Estimates for ideal, clean interfaces

{"formula": "Pnma Mg2SiO4(101) on P63/mmc YCuO2(11-20)", "xc": "surrogate r²SCAN+rVV10", "separation work [J m⁻²]": 2.1}
{"formula": "film of dizirconium silicide (101) on RbSmO2 (10-14)", "xc": "surrogate r²SCAN+rVV10", "remark": "this method failed a lab check: work of separation", "separation work [J m⁻²]": 1.3}
{"formula": "film of yttrium orthoaluminate (001) on RbDyO2 (10-14)", "xc": "surrogate r²SCAN+rVV10", "separation work [J m⁻²]": 1.2}
{"formula": "film of iron (110) on Nb3S4 (11-20)", "xc": "surrogate r²SCAN+rVV10", "separation work [J m⁻²]": 2.1}
{"formula": "film of LaZn (110) on thallium (10-11)", "xc": "surrogate r²SCAN+rVV10", "separation work [J m⁻²]": 1.4}
{"formula": "Pm-3m FeNi3(111) on P63/mmc AgCoO2(0001)", "xc": "surrogate r²SCAN+rVV10", "remark": "this method failed a lab check: work of separation", "separation work [J m⁻²]": 2.4}
{"formula": "film of lithium (100) on barium bromide (100)", "xc": "surrogate r²SCAN+rVV10", "remark": "this method failed a lab check: work of separation", "separation work [J m⁻²]": 0.4}
{"formula": "film of dihafnium sulfide (0001) on molybdenum (100)", "xc": "surrogate r²SCAN+rVV10", "separation work [J m⁻²]": 5.1}
{"formula": "film of copper indium diselenide (110) on calcium selenide (100)", "xc": "surrogate r²SCAN+rVV10", "separation work [J m⁻²]": 0.3}
{"formula": "film of potassium chloride (100) on TbNiSb (100)", "xc": "surrogate r²SCAN+rVV10", "separation work [J m⁻²]": 0.7}
{"formula": "film of Si3Ge (112) [diamond structure (110)] on cadmium telluride (110)", "xc": "surrogate r²SCAN+rVV10", "separation work [J m⁻²]": 1}
{"formula": "Fm-3m HoAs(100) on C2/c NdB3O6(10-1)", "xc": "surrogate r²SCAN+rVV10", "remark": "this method failed a lab check: work of separation", "separation work [J m⁻²]": 0.7}
{"formula": "P-62m Pd2Ge(10-10) on P6422 TaSi2(0001)", "xc": "surrogate r²SCAN+rVV10", "separation work [J m⁻²]": 3.5}
{"formula": "Pm-3n W(110) on P63/mmc PdTe(10-10)", "xc": "surrogate r²SCAN+rVV10", "separation work [J m⁻²]": 2.9}
{"formula": "P4/mmm MnAl(001) on F-43m GaP(100)", "xc": "surrogate r²SCAN+rVV10", "remark": "this method failed a lab check: work of separation", "separation work [J m⁻²]": 2.7}
{"formula": "film of YNi2 (110) on titanium trialuminide (101)", "xc": "surrogate r²SCAN+rVV10", "separation work [J m⁻²]": 4}
{"formula": "film of Cu3Al (100) on AuSn4 (001)", "xc": "surrogate r²SCAN+rVV10", "separation work [J m⁻²]": 1.6}
{"formula": "La(111) on CoSi2(111) (fluorite structure)", "xc": "surrogate r²SCAN+rVV10", "remark": "this method has passed no lab check, and failed one on pairs that react", "ideal work of separation (W_sep) [J m⁻²]": 3.5}
{"formula": "P-6m2 WC(10-11) on P42/mnm Ti2N(210)", "xc": "surrogate r²SCAN+rVV10", "separation work [J m⁻²]": 4.6}
{"formula": "film of silver indium sulfide (101) on scandium phosphate (100)", "xc": "surrogate r²SCAN+rVV10", "separation work [J m⁻²]": 0.4}
{"formula": "calcium (001) on top of titanium disilicide (111) (C49 structure)", "xc": "surrogate r²SCAN+rVV10", "remark": "this method has passed no lab check, and failed one on pairs that react", "ideal work of separation (W_sep) [J m⁻²]": 2}
{"formula": "film of bismuth sulfide (100) on lithium bromide (100)", "xc": "surrogate r²SCAN+rVV10", "separation work [J m⁻²]": 0.3}
{"formula": "Fm-3m Au(111) on Pbam Ti9Se2(010)", "xc": "surrogate r²SCAN+rVV10", "separation work [J m⁻²]": 2.3}
{"formula": "Zr(0001) on Ga2O3(11−20) (corundum structure)", "xc": "surrogate r²SCAN+rVV10", "remark": "this method failed a lab check: a work of adhesion's change between two substrates", "ideal work of separation (W_sep) [J m⁻²]": 4}
{"formula": "film of calcium peroxide (001) on phosphorus (010)", "xc": "surrogate r²SCAN+rVV10", "separation work [J m⁻²]": 1.3}
{"formula": "Pm-3m SrTiO3(100) on P-31m BaSb2O6(10-12)", "xc": "surrogate r²SCAN+rVV10", "separation work [J m⁻²]": 1.4}
{"formula": "film of iron palladium (101) on thallium iodide (010)", "xc": "surrogate r²SCAN+rVV10", "remark": "this method failed a lab check: work of separation", "separation work [J m⁻²]": 0.8}
{"formula": "film of tantalum (110) on silicon (100)", "xc": "surrogate r²SCAN+rVV10", "remark": "this method failed a lab check: work of separation", "separation work [J m⁻²]": 3.9}
{"formula": "film of K2PtS2 (001) on Gd3GaO6 (110)", "xc": "surrogate r²SCAN+rVV10", "separation work [J m⁻²]": 0.9}
{"formula": "film of silver (110) on Cu6Sn5 (100)", "xc": "surrogate r²SCAN+rVV10", "separation work [J m⁻²]": 1.8}
{"formula": "I41/amd WB(112) on Fm-3m NdTe(100)", "xc": "surrogate r²SCAN+rVV10", "separation work [J m⁻²]": 2.1}
{"formula": "silver (001) on top of lithium niobate (11−20) (lithium niobate type)", "xc": "surrogate r²SCAN+rVV10", "remark": "this method failed a lab check: a work of adhesion's change between two substrates", "ideal work of separation (W_sep) [J m⁻²]": 0.7}